Note: every value here is a machine-learned estimate of the named method's result; none was calculated or measured. Some random noise has been added.

[ML-estimated r2SCAN] The relaxed work of separation for Au (111) bonded to LiTaO3 (10-10) with 9.2e14 Cl atoms per square centimetre in between (remark: not checked against measurements) is 0.06 J/m^2.
With ML-estimated r2SCAN, the solute segregation energy (energy with the dopant at its preferred interface site less that with it in the semiconductor) for H at an interstitial site at the a-Zr0.8Sc0.2O1.9/Ge (001) interface (remark: an idealized interface; a learned potential made the glass) is -1.0 eV.
The predicted E<sub>b</sub> for neutral defects (energy released on pairing) for the Be–Ag complex (Be<sub>Si</sub>–Ag<sub>i</sub>) in ZrSiO<sub>4</sub> (I4<sub>1</sub>/amd, no. 141), using ML-estimated HSE06, is 6.11 eV.
Here the binding energy (positive if they attract) (between neutral defects) for the (Sc_{Ce}–Ta_{Ce}) defect complex in ceria (cerium(IV) oxide) is given by ML-estimated HSE06 as about 0.9 eV.
Checked the ML-estimated HSE06 association energy (positive = bound) for neutral defects for aluminum-site silver paired with an aluminum-site vacancy in aluminum nitride and got 0.7 eV.
For Ta-terminated ε-TaN-type TaN (0001) coated with Ni (111), with S at 0.31 monolayer coverage at the boundary (remark: not checked against measurements), the relaxed work of separation (cost per unit area of detaching the film, with the impurity on the more favourable face) expected from ML-estimated r2SCAN is 2.47 J/m^2.
Using ML-estimated HSE06, we find that the binding energy of the complex (neutral pair from neutral constituents, positive means attraction) for Cl on O's site next to interstitial S in wurtzite BeO (P63mc) is 4.25 eV.
Based on ML-estimated HSE06, the E_b for neutral pair from neutral constituents (energy cost of separating the pair) for a fluorine substitutional on oxygen adjacent to a phosphorus substitutional on oxygen in InGaZnO4 (#10, alloy in an ordered configuration) is estimated at 1.7 eV.
For the complex formed by a vanadium-on-N substitution and a Ru-on-N substitution in disilicon dinitride oxide (Cmc2_1), the Eb (positive = bound) for neutral pair from neutral constituents expected from ML-estimated HSE06 is 0.9 eV.
For the segregation energy per dopant atom for interstitial Zr at the interface between ZrGa2 and Ge (001) (remark: an idealized interface), the ML-estimated r2SCAN value is -4.3 eV.
What does ML-estimated r2SCAN give for the segregation energy (best interface site versus semiconductor bulk, negative values favour pile-up) of an extra Cr atom between lattice sites at the interface of Fe3Si (D03) on Si (111) (remark: an idealized interface)? -2.9 eV.
